# Output of a DFT surrogate for real and hypothetical materials

Task: estimate the ML-DFT (r2SCAN) result for a neutral missing oxygen atom in double perovskite Sm2CoMnO6 (O-rich).
Answer: formation enthalpy 4.23 eV

Q: What does ML-DFT (r2SCAN) give for PtRe on amorphous ZrO2 (remark: a learned potential made the glass; this method failed a lab check)?
A: The metal gate effective work function is 4.63 eV.

Task: estimate the ML-r2SCAN+rVV10 with HSE06 band edges result for Cmc21 Al4CO4(110) on Pm-3m CsAu(100).
Answer: band offset VBM(Al4CO4) − VBM(CsAu) -1.85 eV

Task: estimate the ML-DFT (r2SCAN) result for Li4O(OH)2 (I4/mmm) (temperature: 300).
Answer: mean κ_lat at 300 K with no phonon–isotope scattering (r2SCAN phonon BTE) 7.3 W m⁻¹ K⁻¹

Task: estimate the ML-DFT (r2SCAN) result for the (101) facet of Bi1 Co1 Ge1 (#62).
Answer: surface energy per unit area 0.44 J m-2

Task: estimate the ML-DFT (r2SCAN) result for Cs1 H1 Pd1 (#63).
Answer: hole effective mass 1.60 m_e

Task: estimate the ML model of a dielectric-dependent hybrid+SOC result for β-Al1.25In0.25Ga0.5O3/β-Al1.25In0.5Ga0.25O3 on β-Al0.75Ga1.25O3(001) (remark: this method failed a lab check).
Answer: band offset VBM(β-Al1.25In0.25Ga0.5O3) − VBM(β-Al1.25In0.5Ga0.25O3) -0.17 eV

Task: estimate the ML-r2SCAN+rVV10 result for Ta0.76Zr0.24O2.38 glass (remark: a learned potential made the glass).
Answer: elastic modulus (E) 100 GPa

Task: estimate the ML-DFT (r2SCAN) result for TiSi2 on CdZnTe2(001).
Answer: areal energy density of the interface 1.00 J m-2

Task: estimate the ML-DFT (r2SCAN) result for the (001) facet of Cr2 Ga1 Si3 (#99).
Answer: work function Φ 4.11 eV

Q: What does ML-DFT (r2SCAN) give for Co6 Ga4 Li1 (#166)?
A: The plasma frequency ωp is 3.91 eV.

Q: What does ML-DFT (r2SCAN) give for Y and Zn on each other's sites in S4 Y2 Zn1 (#227) (charge: 0)?
A: The defect formation energy E_form of a closely spaced antisite pair is 1.53 eV.

Task: estimate the ML-GW (G₀W₀@r2SCAN) result for As1 La1 Mg1 O1 (#129).
Answer: estimated energy gap 2.46 eV

Q: What does ML-r2SCAN+rVV10 give for boron hafnium oxynitride glass (Hf/(B+Hf) = 0.31, N/(N+O) = 0.24) (remark: a learned potential made the glass)?
A: The elastic modulus (E) is 89 GPa.

Task: estimate the ML-DFT (r2SCAN) result for Al0.68Si0.22Hf0.1O1.66 glass (remark: a learned potential made the glass).
Answer: low-frequency dielectric constant 8.3

Task: estimate the ML-r2SCAN+rVV10 result for As1 Be3 Cu1 Te7 Zn2 (#4).
Answer: estimated energy gap 0.58 eV

Task: estimate the ML-DFT (r2SCAN) result for Ba3TiIn12 (P4/mmm).
Answer: E_f -0.35 eV atom⁻¹

Task: estimate the ML model of the study of adsorption in HSE06 (starting from r2SCAN's structures) result for the (20-21) facet of Hf1 Si1 Te1 (#164).
Answer: E_ads of CO (HSE06) -0.88 eV

Task: estimate the ML-DFT (r2SCAN) result for Ca1 Ir1 O6 Sc1 (#163).
Answer: modulus of rigidity (G) 46.1 GPa

Task: estimate the ML-DFT (r2SCAN) result for Si in Co at 400 K.
Answer: GB segregation free energy -0.31 eV

Q: What does an ML model of a dielectric-dependent hybrid+SOC give for the PbHf0.75Sn0.25O3–La0.5Y0.5ScO3 heterointerface (substrate: SrSnO3(001)) (remark: this method failed a lab check)?
A: The band offset VBM(PbHf0.75Sn0.25O3) − VBM(La0.5Y0.5ScO3) is 0.70 eV.

Q: What does ML-DFT (r2SCAN) give for amorphous Si62Al22Ca16 oxynitride with 46% N (remark: a learned potential made the glass)?
A: The low-frequency dielectric constant is 8.6.

Q: What does ML-DFT (r2SCAN) give for the (112) facet of Nb1 O4 Rb1 Tl2 (#44)?
A: The surface energy per unit area is 0.27 J m-2.

Task: estimate the ML-r2SCAN with HSE06's shift result for B0.34S0.29As0.25Sb0.12 glass (remark: a learned potential made the glass; this method failed a lab check).
Answer: estimated E_Tauc 1.35 eV

Q: What does ML-HSE06+SOC give for the In0.3125Al0.6875As0.5P0.5–Ge heterointerface (substrate: In0.0625Ga0.9375As(001)) (remark: this method failed a lab check)?
A: The band offset CBM(Ge) − CBM(In0.3125Al0.6875As0.5P0.5) is -0.14 eV.

Task: estimate the ML-HSE06 with spin-orbit coupling where it matters, averaged at 300 K, over all directions result for Ag1 As1 In2 S2 (#119).
Answer: average effective mass of holes with the HSE06 hybrid functional 0.65 m_e

Q: What does ML-r2SCAN+rVV10 give for P0.51Zr0.34Hf0.15O2.25 glass (remark: a learned potential made the glass)?
A: The ΔEf is -3.05 eV atom⁻¹.

Q: What does ML-DFT (r2SCAN) give for silicon lanthanum oxynitride glass (La/(Si+La) = 0.49, N/(N+O) = 0.4) (remark: a learned potential made the glass)?
A: The formation energy E_f is -2.55 eV atom⁻¹.

Q: What does ML-HSE06+SOC give for In0.75Al0.25As0.75Sb0.25/AlAs0.3125Sb0.6875 on InP(001) (remark: this method failed a lab check)?
A: The band offset VBM(In0.75Al0.25As0.75Sb0.25) − VBM(AlAs0.3125Sb0.6875) is 0.10 eV.

Task: estimate the ML-DFT (r2SCAN) result for Nb1 S1 Sb1 Si2 Sn1 (#65).
Answer: modulus of rigidity (G) 60 GPa

Q: What does ML-r2SCAN+rVV10 give for Ge0.41Te0.37Sn0.22 glass (remark: a learned potential made the glass)?
A: The ΔEf is 0.02 eV atom⁻¹.

Q: What does ML-r2SCAN and r2SCAN+rVV10 give for C11H19NO4 (P1)?
A: The ε(0) is 3.62.